Sc6MnSi2S14 (P3), at a temperature of 300 K
functional: ML-DFT (r2SCAN)
isotopically pure lattice thermal conductivity: 2.1 W/(m K)

BiAuO3 (R-3), at 300 K
functional: ML-r2SCAN+rVV10
isotopically pure lattice thermal conductivity: 3.0 W/(m K)

AlIn6Ag4BSe14 (R-3)
functional: ML-DFT (r2SCAN)
isotropic average of the lattice thermal conductivity tensor at 300 K without isotopic disorder (phonon Boltzmann equation, r2SCAN meta-GGA): 0.6 W/(m K)

CsBiO2 (C2/c)
functional: ML-r2SCAN+rVV10
isotropic average of the lattice thermal conductivity tensor at 300 K without isotopic disorder (phonon Boltzmann equation, r2SCAN meta-GGA): 1.6 W/(m K)

Ca4Si2TeSe9 (P2_1/m), temperature: 300
functional: ML-r2SCAN+rVV10
isotropic average of the lattice thermal conductivity tensor at 300 K without isotopic disorder (phonon Boltzmann equation, r2SCAN meta-GGA): 0.6 W/(m K)

Mg3Si9B36Ti (R3m), at a temperature of 300 K
functional: ML-DFT (r2SCAN)
isotopically pure lattice thermal conductivity: 4 W/(m K)

MgCd2O3 (Cc), at a temperature of 300 K
functional: ML-r2SCAN+U
isotopically pure lattice thermal conductivity: 8 W/(m K)

CaTb2NiO5 (Immm), at a temperature of 300 K
functional: ML-r2SCAN+U
isotopically pure lattice thermal conductivity: 2.5 W/(m K)

TmAlCo2Si2O11 (Pnma), at 300 K
functional: ML-DFT (r2SCAN)
isotopically pure lattice thermal conductivity: 9 W/(m K)

Fe3Gd7O13Cl (R3c), at a temperature of 300 K
functional: ML-r2SCAN+U
isotopically pure lattice thermal conductivity: 2.1 W/(m K)

Mg5Al6O14 (C2/m), temperature: 300
functional: ML-DFT (r2SCAN)
isotropic average of the lattice thermal conductivity tensor at 300 K without isotopic disorder (phonon Boltzmann equation, r2SCAN meta-GGA): 20 W/(m K)

CsKTl2Te2 (P-3m1)
functional: ML-r2SCAN+rVV10
isotropic average of the lattice thermal conductivity tensor at 300 K without isotopic disorder (phonon Boltzmann equation, r2SCAN meta-GGA): 0.5 W/(m K)